formula & symmetry & functional & minimum Drude plasma frequency over polarization directions [eV] \\
\hline
IrZn2 & Pnma & ML-r²SCAN & 3.70 \\